Properties predicted by machine learning

[ML-HSE06 + SOC] In₀.₅Ga₀.₅As₀.₈₇₅P₀.₁₂₅/GaAs interface (substrate: Si₀.₂₅Ge₀.₇₅(001)) (remark: this method failed a lab check): electron barrier from the first layer into the second layer = 0.29 eV
[ML-HSE] rhombohedral Ba₅CdSc₂Mo₂O₁₅ (R3̄m): E_f = -2.75 eV/atom
[ML-r2SCAN+rVV10 with HSE06 band edges] Cu₃Au(111)/diamond-type C(111): n-SBH = 3.81 eV
[ML-r²SCAN] HfP2O7 (P212121): conduction-band effective mass = 1.93 m_0
[ML-r²SCAN] rhombohedral Mn₅Rh₂Co₁₂ (R3): predicted band-gap energy = 0.00 eV
[ML-r²SCAN] tetragonal Sc₄Mn₃Al₁₆ (P4/mmm): shear modulus of elasticity = 66 GPa
[ML-r2SCAN with HSE06 band edges] Ge2BrNO (Ibam), interstitial N (remark: further charges may be stable): ε(0/+) − E_v = 0.55 eV
[ML-r2SCAN+rVV10] TiS₂ contact to h-BN monolayer: W_ad (unrelaxed) = 0.27 J/m2